Task: estimate the ML-r²SCAN+rVV10 shifted to the HSE06 gap result for K2TiI2Cl4 (P-1).
Answer: theoretical maximum power conversion efficiency of a 0.5 μm thick solar cell from direct absorption 15 %

Q: What does ML-r²SCAN+rVV10 shifted to the HSE06 gap give for AlSr2NaS4 (R-3m)?
A: The theoretical maximum power conversion efficiency of a 0.5 μm thick solar cell from direct absorption is 0 %.

Task: estimate the ML-r²SCAN+rVV10 shifted to the HSE06 gap result for C16H13BrO2 (Cc).
Answer: theoretical maximum power conversion efficiency of a 0.5 μm thick solar cell from direct absorption 1 %

Task: estimate the ML-r²SCAN+rVV10 shifted to the HSE06 gap result for Sr3NbAs3O (Pnma).
Answer: theoretical maximum power conversion efficiency of a 0.5 μm thick solar cell from direct absorption 22 %